Machine-learning estimates, not calculations

{"formula": "quartz (SiO2)", "sg": "P3_221", "case": "scandium-silicon pair (Sc_Si–Si_i)", "xc": "ML-hybrid DFT (HSE06)", "complex binding energy ((Sc_Si-Si_i)⁺³ from Sc_Si⁺¹ + Si_i⁺², isolated defects minus complex) [eV]": 1.92}
{"formula": "zinc-blende InP", "sg": "F-43m", "case": "arsenic-manganese pair (As_In–Mn_i)", "xc": "ML-hybrid DFT (HSE06)", "remark": "shallow levels aren't counted", "E(+2/+1) - E_VBM [eV]": 0.38}
{"formula": "4H-SiC", "case": "titanium hopping between interstitial positions, net charge 0", "xc": "ML-predicted DFT (r2SCAN)", "migration barrier [eV]": 2.99}
{"formula": "beta-Si3N4", "case": "iron-lithium pair (Fe_Si–Li_i)", "xc": "ML-estimated hybrid DFT (HSE06)", "remark": "shallow levels aren't counted", "E(0/−1) - E_VBM [eV]": 2.91}
{"formula": "diamond-cubic Si", "case": "rhenium hopping between interstitial positions, singly positive", "xc": "ML-DFT (r2SCAN)", "migration barrier [eV]": 1.61}
{"formula": "wurtzite AlN", "sg": "P63mc", "case": "Cl on N's site next to Si on Al's site", "xc": "ML-estimated hybrid DFT (HSE06)", "remark": "shallow levels aren't counted", "E(+1/0) - E_VBM [eV]": 5.31}
{"formula": "sapphire (Al2O3)", "case": "iodine-magnesium pair (I_O–Mg_Al)", "xc": "surrogate hybrid DFT (HSE06)", "complex binding energy (neutral pair from neutral constituents, isolated defects minus complex) [eV]": 7.78}
{"formula": "MgO", "sg": "Fm-3m", "case": "titanium-titanium pair (Ti_Mg–Ti_Mg)", "xc": "estimated hybrid DFT (HSE06)", "remark": "shallow levels aren't counted", "E(+3/+2) - E_VBM [eV]": 2.56}
{"formula": "monoclinic HfO2", "sg": "P21/c", "case": "Sc on Hf's site next to interstitial Fe", "xc": "surrogate hybrid DFT (HSE06)", "remark": "shallow levels aren't counted", "E(−1/−2) - E_VBM [eV]": 5.6}
{"formula": "Si2N2O", "sg": "Cmc21", "case": "Co migration by the interstitial mechanism, orthorhombic, charge -1", "xc": "ML-DFT (r2SCAN)", "migration barrier [eV]": 0.6}
{"formula": "hexagonal La2O3", "sg": "P-3m1", "case": "sulfur-zinc pair (S_O–Zn_La)", "xc": "estimated hybrid DFT (HSE06)", "complex binding energy ((S_O-Zn_La)⁻¹ from S_O⁰ + Zn_La⁻¹, isolated defects minus complex) [eV]": 1.25}
{"formula": "HfSiO4", "sg": "I41/amd", "case": "Sn on Si's site next to interstitial H", "xc": "estimated hybrid DFT (HSE06)", "complex binding energy ((Sn_Si-H_i)⁻¹ from Sn_Si⁰ + H_i⁻¹, isolated defects minus complex) [eV]": 1.01}
{"formula": "wurtzite ZnO", "case": "arsenic-titanium pair (As_O–Ti_Zn)", "xc": "ML-predicted hybrid DFT (HSE06)", "complex binding energy (neutral pair from neutral constituents, isolated defects minus complex) [eV]": 2.28}
{"formula": "cubic Sc2O3", "case": "niobium-silicon pair (Nb_Sc–Si_O)", "xc": "estimated hybrid DFT (HSE06)", "complex binding energy (EF at midgap, isolated defects minus complex) [eV]": 1.01}
{"formula": "beta-Ga2O3", "sg": "C2/m", "case": "iodine-zirconium pair (I_O–Zr_Ga)", "xc": "surrogate hybrid DFT (HSE06)", "remark": "shallow levels aren't counted", "E(+4/+3) - E_VBM [eV]": 0.33}
{"formula": "wurtzite GaN", "case": "vacancy-vacancy pair (V_N–V_N)", "xc": "ML-predicted hybrid DFT (HSE06)", "remark": "shallow levels aren't counted", "E_CBM - E(+1/0) [eV]": 0.72}
{"formula": "zinc-blende GaP", "case": "germanium hopping between interstitial positions, doubly positive", "xc": "ML-hybrid DFT (HSE06)", "migration barrier [eV]": 1.46}
{"formula": "YOF", "sg": "R-3m", "case": "Sb migration by the interstitial mechanism, rhombohedral, charge +5", "xc": "ML-DFT (r2SCAN)", "migration barrier [eV]": 3.05}
{"formula": "monoclinic ZrO2", "sg": "P2_1/c", "case": "sodium-copper pair (Na_Zr–Cu_i)", "xc": "ML-estimated hybrid DFT (HSE06)", "complex binding energy ((Na_Zr-Cu_i)⁰ from Na_Zr⁻² + Cu_i⁺², isolated defects minus complex) [eV]": 2.01}
{"formula": "fluorite CeO2", "case": "fluorine-iodine pair (F_O–I_O)", "xc": "ML-estimated hybrid DFT (HSE06)", "complex binding energy ((F_O-I_O)⁰ from F_O⁺¹ + I_O⁻¹, isolated defects minus complex) [eV]": 0.57}
{"formula": "BeO", "sg": "P63mc", "case": "Hf migration by the interstitial mechanism, wurtzite, charge 0", "xc": "ML-predicted hybrid DFT (HSE06)", "migration barrier [eV]": 1.48}
{"formula": "InGaZnO4", "sg": "P2/m", "case": "lutetium-yttrium pair (Lu_Ga–Y_In), an ordered alloy", "xc": "surrogate hybrid DFT (HSE06)", "complex binding energy (neutral pair from neutral constituents, isolated defects minus complex) [eV]": 0.05}
{"formula": "rutile GeO2", "sg": "P42/mnm", "case": "Sb on Ge's site next to interstitial Mn", "xc": "surrogate hybrid DFT (HSE06)", "complex binding energy ((Sb_Ge-Mn_i)⁺⁴ from Sb_Ge⁺¹ + Mn_i⁺³, isolated defects minus complex) [eV]": -1.21}
{"formula": "CuAu-I ordered In0.5Ga0.5As", "case": "calcium-antimony pair (Ca_Ga–Sb_In), an ordered alloy", "xc": "estimated hybrid DFT (HSE06)", "complex binding energy (EF at the VBM, isolated defects minus complex) [eV]": 0.54}